Task: estimate the ML-r2SCAN+rVV10 with HSE06 band edges result for Fm-3m SrCl2(111) on Pnma LaYO3(110).
Answer: valence offset (film less substrate) -1.23 eV

Q: What does ML-r2SCAN+rVV10 with HSE06 band edges give for the orthorhombic NdBO$_{3}$(011)/tetragonal CuInSe$_{2}$(101) heterojunction (remark: 4f levels left out)?
A: The valence offset (film less substrate) is -1.93 eV.

Q: What does ML-r2SCAN+rVV10 with HSE06 band edges give for the tetragonal Pb$_{2}$ZrTiO$_{6}$(110) [perovskite (100)]/cubic Ge(100) heterojunction?
A: The valence offset (film less substrate) is -2.75 eV.

Q: What does ML-r2SCAN+rVV10 with HSE06 band edges give for the trigonal Te(10-10)/α-Zn$_{2}$SiO$_{4}$(12-3-1) heterojunction, lattice match 2?
A: The valence offset (film less substrate) is 2.83 eV.

Task: estimate the ML-r2SCAN+rVV10 with HSE06 band edges result for the hexagonal BaAgP(10-10)/tetragonal Dy$_{2}$O$_{2}$Te(103) heterojunction (remark: 4f levels left out).
Answer: valence offset (film less substrate) 1.01 eV

Q: What does ML-r2SCAN+rVV10 with HSE06 band edges give for P3121 Te(10-10) on P-4m2 Si3Ge(110) [diamond structure (100)]?
A: The valence offset (film less substrate) is 0.38 eV.

Q: What does ML-r2SCAN+rVV10 with HSE06 band edges give for Pbcn AlTaO4(010) on Pm-3m Ca3BiN(100)?
A: The valence offset (film less substrate) is -4.52 eV.

Q: What does ML-r2SCAN+rVV10 with HSE06 band edges give for Fm-3m K2PdCl6(110) on C2/m AgNbO3(110)?
A: The valence offset (film less substrate) is -1.04 eV.

Q: What does ML-r2SCAN+rVV10 with HSE06 band edges give for cubic CsH(100)/cubic Cs2PtCl6(100)?
A: The valence offset (film less substrate) is 2.22 eV.

Q: What does ML-r2SCAN+rVV10 with HSE06 band edges give for the rhombohedral Ga$_{2}$O$_{3}$(01-12)/cubic MgS(100) heterojunction, lattice match 2?
A: The valence offset (film less substrate) is -1.85 eV.

Task: estimate the ML-r2SCAN+rVV10 with HSE06 band edges result for the hexagonal AlN(11-20)/cubic CdTe(100) heterojunction.
Answer: valence offset (film less substrate) -1.77 eV

Q: What does ML-r2SCAN+rVV10 with HSE06 band edges give for the tetragonal ZnGeAs$_{2}$(110)/NaCl-type LiI(100) heterojunction?
A: The valence offset (film less substrate) is 1.45 eV.

Task: estimate the ML-r2SCAN+rVV10 with HSE06 band edges result for the trigonal CaCd$_{2}$Sb$_{2}$(10-11)/tetragonal CaO$_{2}$(001) heterojunction.
Answer: valence offset (film less substrate) 2.98 eV

Q: What does ML-r2SCAN+rVV10 with HSE06 band edges give for the cubic BP(100)/orthorhombic CdP$_{2}$(100) heterojunction?
A: The valence offset (film less substrate) is 0.41 eV.

Task: estimate the ML-r2SCAN+rVV10 with HSE06 band edges result for F-43m BN(110) on I-42d CuGaSe2(103), fit 4.
Answer: valence offset (film less substrate) -2.37 eV

Task: estimate the ML-r2SCAN+rVV10 with HSE06 band edges result for P63mc ZnO(11-20) on Fm-3m SrS(100).
Answer: valence offset (film less substrate) -0.71 eV

Task: estimate the ML-r2SCAN+rVV10 with HSE06 band edges result for the cubic BaZrO$_{3}$(110)/rhombohedral NaHF$_{2}$(01-12) heterojunction.
Answer: valence offset (film less substrate) 3.92 eV

Q: What does ML-r2SCAN+rVV10 with HSE06 band edges give for the tetragonal CsN$_{3}$(112)/rhombohedral RbLaO$_{2}$(10-14) heterojunction?
A: The valence offset (film less substrate) is -1.06 eV.

Task: estimate the ML-r2SCAN+rVV10 with HSE06 band edges result for the marcasite-type OsSb$_{2}$(010)/tetragonal SrWO$_{4}$(101) heterojunction.
Answer: valence offset (film less substrate) 2.22 eV

Task: estimate the ML-r2SCAN+rVV10 with HSE06 band edges result for P63/mmc LaSeF(0001) on Fm-3m TbN(100) (remark: 4f levels left out).
Answer: valence offset (film less substrate) -1.01 eV

Q: What does ML-r2SCAN+rVV10 with HSE06 band edges give for the stannite-type Cu$_{2}$CdSnTe$_{4}$(101)/orthorhombic Rh$_{2}$O$_{3}$(100) heterojunction?
A: The valence offset (film less substrate) is 0.88 eV.

Q: What does ML-r2SCAN+rVV10 with HSE06 band edges give for the orthorhombic YF$_{3}$(101)/monoclinic LaTaO$_{4}$(100) heterojunction?
A: The valence offset (film less substrate) is -3.09 eV.

Task: estimate the ML-r2SCAN+rVV10 with HSE06 band edges result for the cubic SrN$_{2}$O$_{6}$(110)/tetragonal Sr$_{4}$As$_{2}$O(001) heterojunction.
Answer: valence offset (film less substrate) -4.94 eV

Q: What does ML-r2SCAN+rVV10 with HSE06 band edges give for the PuBr3-type DyCl$_{3}$(001)/trigonal SiO$_{2}$(10-10) heterojunction (remark: 4f levels left out)?
A: The valence offset (film less substrate) is 1.46 eV.